Neither calculated nor measured, every value below is a machine-learned model's estimate of what the named method would find. Some random noise has been added.

We consider an interface holding Cl at a dose of 1.3e15 cm^-2 between Pt(111) and HfO2(101) (tetragonal zirconia structure) (remark: this method failed a lab check: a work of adhesion's change between two substrates), for which the ML-r2SCAN+rVV10 film-substrate work of separation (including relaxation, with the impurity remaining on the surface where it is more stable) is about 0.5 J/m².
For the neutral-pair binding energy for the Fe adatom directly beside substitutional Sb on the Mo site in monolayer MoSe2, the ML-HSE06 value is about 2.4 eV.
For the neutral-pair binding energy for an added Cu atom on top of the layer next to one S atom in place of a host Mo atom in monolayer MoTe2, the ML-HSE06 value is about 2.1 eV.
The predicted defect-pair binding energy (all species neutral, positive for attraction) for Y occupying one B site adjacent to substitutional Li on the B site in bulk hexagonal BN, using ML-HSE06, is 2.7 eV.
For a single Re atom replacing Ge as a nearest neighbour of Ta substituting for Si in SiGe (remark: all defects neutral), the ML-HSE06 pairwise binding energy is 1.97 eV.
For the binding energy of anatase TiO2 with the Si-on-O substitution sitting right next to substitutional Sb on the O site (remark: all defects neutral), ML-HSE06 yields -1.07 eV.
Density functional theory with ML-HSE06 puts the defect binding energy (pair and separate parts all uncharged, positive means bound) for a defect pair in tetragonal SrTiO3 with the H_i defect next to Cr at a site normally held by Sr at 1.7 eV.
The value we adopt for the ML-r2SCAN interface segregation energy (lowest-energy interface site minus semiconductor bulk site) of an extra Nb atom between lattice sites at the Ge(110) face beneath a layer of EuSi2 (remark: an idealized interface) is -4.1 eV.
We consider the Al(111)/antifluorite-type Li2O(111) interface after the addition of a sheet density of 4.8e14 H atoms per cm² (remark: this method failed a lab check: a work of adhesion's change between two substrates), for which the ML-r2SCAN+rVV10 work of separation (relaxed separated slabs minus the joined interface, per unit area, with the impurity on its preferred side) is about 0.72 J/m².
Going by ML-HSE06, the pair dissociation energy (energy needed to split the neutral pair into isolated neutral defects) for interstitial Ag adjacent to vanadium substituting for Si in Si (Fd-3m) should be 1.3 eV.
